A fitted model's guesses for possibly hypothetical materials.

Formula & Method & Remark & Mass density (ρ) [g/cm3] \\
\hline
amorphous Si58Fe31Y11 oxide & ML-r2SCAN+rVV10 & a learned potential made the glass & 3.24 \\
amorphous Zr64Hf36 oxynitride with 50% N & ML-r2SCAN+rVV10 & a learned potential made the glass & 7.20 \\
melt-quenched amorphous Ti0.82Sc0.06B0.12 & ML-r²SCAN & a learned potential made the glass & 4.42 \\
glassy Sn0.64In0.26Zn0.1Ox & ML-r2SCAN+rVV10 & a learned potential made the glass & 6.61 \\
glassy Al0.25Te0.19Se0.56 & ML-r2SCAN+rVV10 & a learned potential made the glass & 4.39 \\
glassy Al0.51Y0.2Si0.2Hf0.09O1.65 & ML-r2SCAN+rVV10 & a learned potential made the glass & 4.11 \\
glassy In0.54Ga0.39Sn0.07Ox & ML-r2SCAN+rVV10 & a learned potential made the glass & 6.31 \\
amorphous La84Nb16 oxide & ML-r2SCAN+rVV10 & a learned potential made the glass & 6.05 \\
melt-quenched amorphous Y0.72Ni0.11B0.17 & ML-r²SCAN & a learned potential made the glass & 4.66 \\
melt-quenched amorphous Ni0.49Pt0.36Al0.15 & ML-r²SCAN & a learned potential made the glass & 13.18 \\
melt-quenched amorphous W0.52Al0.48 & ML-r²SCAN & a learned potential made the glass & 11.49 \\
amorphous Ge34Se27Te39 & ML-r2SCAN+rVV10 & a learned potential made the glass & 4.96 \\
amorphous B41Ba38Si21 oxide & ML-r2SCAN+rVV10 & a learned potential made the glass & 3.90 \\
glassy Nb0.38Ga0.36Sn0.14Zn0.12O1.89 & ML-r2SCAN+rVV10 & a learned potential made the glass & 5.12 \\
amorphous Ge4S44Te52 & ML-r2SCAN+rVV10 & a learned potential made the glass & 4.44 \\
amorphous Zn48Ta32Hf20 oxide & ML-r2SCAN+rVV10 & a learned potential made the glass & 7.54 \\
glassy Ge0.43Te0.24Se0.23S0.1 & ML-r2SCAN+rVV10 & a learned potential made the glass & 4.79 \\
glassy Ta0.91Ti0.05Al0.04O2.43 & ML-r2SCAN+rVV10 & a learned potential made the glass & 7.21 \\
Ta-Co-Ti glass (9 at.% Co and 8 at.% Ti, balance Ta) & ML-r²SCAN & a learned potential made the glass & 15.03 \\
amorphous Ca65Mo35 oxide & ML-r2SCAN+rVV10 & a learned potential made the glass & 4.15 \\
glassy Zr0.82Ti0.18O2 & ML-r2SCAN+rVV10 & a learned potential made the glass & 5.27 \\
glassy hafnium aluminum oxynitride (Al/(Hf+Al) = 0.24, N/(N+O) = 0.2) & ML-r2SCAN+rVV10 & a learned potential made the glass & 8.57 \\
amorphous La54Sn38In8 oxynitride with 32% N & ML-r2SCAN+rVV10 & a learned potential made the glass & 6.36 \\
glassy Si0.44P0.3Ba0.26O1.89 & ML-r2SCAN+rVV10 & a learned potential made the glass & 3.35 \\